Learned estimates of DFT results (not calculations)

amorphous W43As17Se40; ML-r2SCAN+rVV10 (remark: a learned potential made the glass); material density: 9.7 g/cm³
R3̄m NaLuS₂(101̄4)/Pbcm TlF(100) stack; ML-r2SCAN+rVV10 with HSE06 band edges; barrier height for holes going from NaLuS₂ to TlF: 1.0 eV
SrMgPd2 (Pnma); ML-r²SCAN; predicted band-gap energy: 0.0 eV
amorphous Se63Mg34La3 oxide; ML-r²SCAN (remark: a learned potential made the glass); predicted energy gap including band tails: 3.2 eV
Au₈V₃MnZr₄ (R3m, No. 160); ML-PBEsol + spin-orbit coupling; electrical resistivity at 300 K: 87 μΩ cm
HgCd₂Te₂Se (Cmc2₁, No. 36), tellurium on the selenium site (Te_{Se}), growth conditions most conducive to defect formation; ML-r2SCAN+rVV10 with HSE06 band edges (remark: further charges may be stable); formation energy with the Fermi level at midgap: 0.0 eV
4H-SiC with an amorphous Hf₀.₈Ti₀.₂O₁.₂₂N₀.₅₂ overlayer; ML-r2SCAN with hybrid band edges (remark: a learned potential made the glass; this method failed a lab check); conduction band offset (Hf₀.₈Ti₀.₂O₁.₂₂N₀.₅₂ relative to 4H-SiC): -0.2 eV
two-layer FeO(OH); ML-r2SCAN+rVV10 (remark: this method failed a lab check); work of separation: 0.91 J m-2